Estimates, from a fitted model

Columns: ML-estimated bulk modulus [gigapascals]; ML-estimated Debye temperature θ_D [kelvin]; ML-estimated formation enthalpy [eV/atom]
Zn2Co 110 352 -0.10
GaSn<sub>4</sub>S<sub>8</sub> 32 230 -0.55
Zr0.08Te0.92Ge [Cmcm] 36 218 -0.25
YAlSe<sub>3</sub> 38 224 -1.6
K<sub>0.7</sub>Na<sub>1.3</sub>MgC<sub>2</sub>O<sub>6</sub> 60 494 -2.1
Li<sub>2</sub>HgO<sub>2</sub> 53 260 -1.5
Pd<sub>4</sub>Sb<sub>7.1</sub>Sn<sub>4.9</sub> 76 216 -0.34
Cs3P2I9 [P-3m1] 12 111 -0.9
ZnBr 19 158 -1.0
cubic Zn<sub>0.95</sub>Be<sub>0.05</sub>Te [F-43m] 52 229 -0.59
Hf<sub>3</sub>NbFe<sub>8</sub> 180 390 -0.24
Rb<sub>2</sub>Sb<sub>3</sub>Al<sub>2</sub> 23 180 -0.50
Li3Ho2As2N3O14 50 355 -1.8
EuAlNi4 120 330 -0.42
Ti<sub>2</sub>Ir 190 329 -0.67
Al<sub>0.93</sub>Zn<sub>0.07</sub> 75 441 -0.04